Estimates from a network trained on simulations for known or invented materials (not simulated directly)

ML-r2SCAN+rVV10 run on Bi₄PbTe₇ in #164, temperature: 300 finished: direction-averaged phonon thermal conductivity of the isotopically pure crystal at 300 K from the Boltzmann transport equation with r2SCAN = 1.2 W/m-K
ML-r2SCAN run on SnMgNa₂Si₄O₁₂ in #13, at a temperature of 300 K finished: isotopically pure lattice thermal conductivity = 3.2 W/m-K
ML-r2SCAN run on Ga₃AlSc₆Y₂N₁₂ in #123 finished: direction-averaged phonon thermal conductivity of the isotopically pure crystal at 300 K from the Boltzmann transport equation with r2SCAN = 7 W/m-K
ML-r2SCAN run on In19Se18 in P-6m2, at 300 K finished: isotopically pure lattice thermal conductivity = 3.2 W/m-K
ML-r2SCAN+rVV10 run on Ca₅Sb₃Br in #193, at a temperature of 300 K finished: isotopically pure lattice thermal conductivity = 1.1 W/m-K
ML-r2SCAN run on sodium tetrafluoroaluminate in #59 finished: direction-averaged phonon thermal conductivity of the isotopically pure crystal at 300 K from the Boltzmann transport equation with r2SCAN = 4 W/m-K
ML-r2SCAN+D4 run on BaLi₂Se₂ in #139 finished: direction-averaged phonon thermal conductivity of the isotopically pure crystal at 300 K from the Boltzmann transport equation with r2SCAN = 4 W/m-K
ML-r2SCAN run on MgSiSb₂ in #122, at a temperature of 300 K finished: isotopically pure lattice thermal conductivity = 12 W/m-K
ML-r2SCAN run on Ca2V2Fe3P2O17 in P-1, at 300 K finished: isotopically pure lattice thermal conductivity = 2.2 W/m-K
ML-r2SCAN run on AlInAg₂Te₃Se in #1, temperature: 300 finished: direction-averaged phonon thermal conductivity of the isotopically pure crystal at 300 K from the Boltzmann transport equation with r2SCAN = 1.0 W/m-K
ML-r2SCAN+rVV10 run on Bi₂MgCaRa in #36, at a temperature of 300 K finished: isotopically pure lattice thermal conductivity = 1.6 W/m-K
ML-r2SCAN+U+rVV10 run on MgCa₃Br₈ in #166, at a temperature of 300 K finished: isotopically pure lattice thermal conductivity = 2.0 W/m-K